{"compound": "orthorhombic Zn2(TeO3)Cl2", "space_group": "Pccn, #56", "system": "Zn_i migration, ion charge: 2, path: the easiest", "method": "ML-HSE06 on a learned potential's paths", "activation energy for migration [eV]": 0.69}
{"compound": "orthorhombic BPO3", "space_group": "P2_12_12_1, #19", "method": "ML-r2SCAN+rVV10", "shear elastic modulus [GPa]": 18.6}
{"compound": "Ge", "space_group": "P6/mmm", "system": "dilute Mo solute", "method": "ML-r2SCAN", "heat of solution ΔH_sol from the pure element [eV]": 1.82}
{"compound": "monoclinic Sr3CaTi4O12", "space_group": "C2, #5", "method": "ML-r2SCAN", "remark": "without LO-TO splitting", "ω_max(Γ) [1/cm]": 837}
{"compound": "hexagonal K3As(0001) covered by orthorhombic Ir3Si4(100), fit 2", "method": "ML-r2SCAN+rVV10 with HSE06 band edges", "remark": "this method failed a lab check", "electron Schottky barrier [eV]": -0.16}
{"compound": "monoclinic LuInF4", "space_group": "C2/c, #15", "system": "point defect v_F", "method": "ML-r2SCAN with HSE06 band edges", "remark": "further charges may be stable", "(-1/0) CTL above the VBM [eV]": 2.55}
{"compound": "monoclinic CsBaPS4", "space_group": "P2_1/m, #11", "method": "ML-r2SCAN+rVV10", "hole effective mass m_h* [m_e]": 1.43}
{"compound": "amorphous In8Te92", "method": "ML-r2SCAN with HSE06's shift", "remark": "a learned potential made the glass; this method failed a lab check", "predicted E_Tauc [eV]": 0.53}
{"compound": "orthorhombic Ca2Sn(100) covered by rhombohedral Sb(0001)", "method": "ML-r2SCAN+rVV10 with HSE06 band edges", "remark": "this method failed a lab check", "electron Schottky barrier [eV]": 0.49}
{"compound": "monoclinic ordered InSe0.75S0.25", "space_group": "Cm, #8", "method": "ML-r2SCAN+rVV10", "shear elastic modulus [GPa]": 14.8}
{"compound": "monoclinic Sr4HgTe3PdSe(010)", "space_group": "Pc, #7", "method": "ML-r2SCAN", "specific surface energy [J/m^2]": 0.46}
{"compound": "cubic Sc3TaO6(111)", "space_group": "Ia-3, #206", "method": "ML-r2SCAN+U", "ionization energy [eV]": 3.57}
{"compound": "NiAl(110) deposited on Pb-terminated PbTiO3(100) (tetragonal perovskite type)", "method": "ML-r2SCAN+rVV10", "remark": "this method failed a lab check", "work of interfacial separation per unit area [J/m^2]": 0.79}
{"compound": "tetragonal Ni6IrPbAuC2O2", "space_group": "I4/mmm, #139", "method": "ML-r2SCAN", "ħω_p [eV]": 2.85}
{"compound": "orthorhombic RuMoAl(100)", "space_group": "Amm2, #38", "method": "ML-r2SCAN", "ΔE_H2O* (r2SCAN) [eV]": -0.66}
{"compound": "tetragonal AgZn", "space_group": "P4/mmm, #123", "method": "ML-r2SCAN", "electrical resistivity at 300 K [micro-ohm cm]": 5.2}
{"compound": "amorphous As34Sb23Se20Te23", "method": "ML-r2SCAN with HSE06's shift", "remark": "a learned potential made the glass; this method failed a lab check", "predicted E_Tauc [eV]": 0.80}
{"compound": "orthorhombic Y4Ir3C5", "space_group": "Fmm2, #42", "method": "ML-r2SCAN", "formation energy [eV per atom]": -0.53}
{"compound": "monoclinic Ca3PdNi(001)", "space_group": "P2_1/m, #11", "method": "ML-r2SCAN", "work function φ [eV]": 2.72}
{"compound": "Im-3m Li(110) on P-1 In4Sn3O12(100)", "method": "ML-r2SCAN+rVV10", "remark": "this method failed a lab check", "interface separation energy [J/m^2]": 3.28}
{"compound": "Sb(0001) deposited on TiSi(110) (FeB type)", "method": "ML-r2SCAN+rVV10", "remark": "this method failed a lab check", "work of interfacial separation per unit area [J/m^2]": 0.90}
{"compound": "trigonal In2GeSe2", "space_group": "P3m1, #156", "method": "ML-r2SCAN+rVV10", "formation energy [eV per atom]": -0.46}
{"compound": "monoclinic Sr3LaCo4O12", "space_group": "Pm, #6", "method": "ML-HSE06, on the structure from r2SCAN+U", "high-frequency relative permittivity": 5.64}
{"compound": "amorphous B2O3/P2O5-doped SiO2 (15.8 mol% B2O3 and 5.5 mol% P2O5)", "method": "ML-r2SCAN+rVV10", "remark": "a learned potential made the glass", "density [g cm⁻³]": 2.15}
{"compound": "cubic CoS(100)", "space_group": "Fm-3m, #225", "method": "ML-RPBE", "DFT-RPBE CO adsorption energy [eV]": -0.64}
{"compound": "Nb3La/HfO2 interface", "method": "ML-r2SCAN", "remark": "a learned potential made the glass; this method failed a lab check", "gate electrode EWF [eV]": 3.33}
{"compound": "Mo3W/HfO2 interface", "method": "ML-r2SCAN", "remark": "a learned potential made the glass; this method failed a lab check", "gate electrode EWF [eV]": 3.83}
{"compound": "SrSn0.25Ti0.75O3/Sr0.5Pb0.5SnO3 heterostructure grown on KTaO3(001)", "method": "an ML model of a dielectric-dependent hybrid+SOC", "remark": "this method failed a lab check", "valence band offset of SrSn0.25Ti0.75O3 with respect to Sr0.5Pb0.5SnO3 [eV]": -0.50}
{"compound": "amorphous Ga9Ge15Se76", "method": "ML-HSE06", "remark": "a learned potential made the glass", "predicted band gap excluding tail states [eV]": 2.15}
{"compound": "orthorhombic CaAuScS3", "space_group": "Cmcm, #63", "system": "point defect Ho_Au", "method": "ML-HSE06", "remark": "further charges may be stable; 4f levels left out", "(0/+1) CTL above the VBM [eV]": 1.79}
{"compound": "monoclinic Y2Ni3Cu4", "space_group": "C2/c, #15", "method": "ML-r2SCAN, from the Fermi surface", "mean plasma energy ħω_p [eV]": 3.36}
{"compound": "orthorhombic Li2La3Ti8C2", "space_group": "Pmmm, #47", "method": "ML-r2SCAN", "ħω_p [eV]": 1.90}